Calculated results with some random noise added

| formula | space group | case | theory | remark | result |
|---|---|---|---|---|---|
| Al2O3 | - | interstitially diffusing Mo carrying total charge +3, corundum, unpaired electrons: 3 | approximate r2SCAN | 1 of the search's elastic bands or relaxations gave no result, which could hide a lower path | diffusion barrier (along [0 0 1]) 3.87 eV |
| AlN | P63mc | Ru_int(+2), wurtzite | approximate HSE06 | - | hopping barrier for long-range diffusion (within the (0 0 1) plane) 3.77 eV |